These calculated values have been blurred a little, so none is exact.

The predicted E_c(Al₀.₆₂₅Ga₀.₃₇₅As₀.₁₈₇₅Sb₀.₈₁₂₅) - E_c(In₀.₉₃₇₅Ga₀.₀₆₂₅As) for the In₀.₉₃₇₅Ga₀.₀₆₂₅As–Al₀.₆₂₅Ga₀.₃₇₅As₀.₁₈₇₅Sb₀.₈₁₂₅ heterointerface, coherently strained to (110)-oriented GaSb, using approximate HSE06+SOC, is 1.35 eV.
Density functional theory with approximate HSE06 puts the E_seg (relative to bulk Si₀.₅Ge₀.₅) for the chlorine interstitial defect at the interface formed by Si₀.₅Ge₀.₅ on the (001) face of silicon (1.69×10¹⁴ per cm²) (remark: the alloy is an ordered stand-in) at -0.03 eV.
Our approximate r2SCAN estimate of the solute energy relative to the main interface site (Ge site, second atomic layer on the Ge side) for substitutional Pb on Ge or Si sites at the Ge/Si₀.₂₅Ge₀.₇₅(001) interface (1.59×10¹⁴ per cm²) (remark: the alloy is an ordered stand-in) is about 0.0 eV.
Checked the approximate r2SCAN E_seg (relative to bulk In₀.₅Ga₀.₅P) for As- or P-site Sb at the In₀.₅Ga₀.₅P-on-GaAs(001) interface (1.56×10¹⁴ per cm²) and got about -0.1 eV.
The Schottky barrier height for electrons for Fm-3m Pd(100) on P4/nmm AgLaOS(102) (remark: this method failed a lab check: a barrier's change between two metals on one substrate), according to approximate r2SCAN+rVV10 with HSE06 band edges, is 1.11 eV.
Density functional theory with approximate HSE06 puts the metastable E_c − ε(+1/0) for a vacancy of O next to interstitial H in Cu2O (Pn-3m) (remark: the atom fills the vacancy) at about 1.0 eV.
With exchange and correlation described by approximate HSE06, the metastable E_c − ε(-1/-2) for V(P)–V(In) in zinc-blende indium monophosphide is about 0.3 eV.
Note that the approximate r2SCAN+rVV10 with HSE06 band edges Schottky barrier height for holes for Ta₂Se₃(10-1)/TiS₃(001) (remark: this method failed a lab check: a barrier's change between two metals on one substrate) is about 0.91 eV.
